Machine-learning estimates, not calculations

ML-predicted r2SCAN+rVV10 predicts that MgBr2 (0001) (P-3m1) on HfSiO4 (101) (I41/amd) has a work of separation W_sep of 0.41 J m-2. ML-predicted r2SCAN+rVV10 gives MgAu (110) (Pm-3m) on Ta2AlC (0001) (P63/mmc) a work of separation W_sep of 3.45 J m-2. ML-predicted r2SCAN+rVV10 predicts that Pbca ZnAs(010) on Fm-3m SrO(100) has a work of separation W_sep of 0.68 J m-2. ML-predicted r2SCAN+rVV10 gives P42/nmc HfO2(100) on Cmc21 Si2N2O(110) a work of separation W_sep of 2.64 J m-2. ML-predicted r2SCAN+rVV10 predicts that P63/mmc NiSb(10-10) on I-42d CuAlS2(103) (remark: this method failed a lab check: work of separation) has a work of separation W_sep of 0.7 J m-2. ML-predicted r2SCAN+rVV10 predicts that P-3m1 CaMg2Bi2(0001) on F-43m ZnSe(111)A has a work of separation W_sep of 0.83 J m-2. ML-predicted r2SCAN+rVV10 gives IrO2 (110) (P42/mnm) on CoGa (111) (Pm-3m) a work of separation W_sep of 3.03 J m-2. ML-predicted r2SCAN+rVV10 predicts that Pbcn W2C(010) on Pm-3m NiAl(111) has a work of separation W_sep of 4.78 J m-2. ML-predicted r2SCAN+rVV10 gives C2/m TaSb2(001) on Pnma ZrGe(010) a work of separation W_sep of 2.94 J m-2. ML-predicted r2SCAN+rVV10 predicts that WC (10-10) (P-6m2) on VB2 (10-12) (P6/mmm) has a work of separation W_sep of 4.15 J m-2. ML-predicted r2SCAN+rVV10 predicts that Cmcm NbB(001) on Pnma ThS2(100) (remark: this method failed a lab check: work of separation) has a work of separation W_sep of 1.48 J m-2. ML-predicted r2SCAN+rVV10 gives CoAl (110) (Pm-3m) on Ti5Se4 (100) (I4/m) a work of separation W_sep of 1.45 J m-2.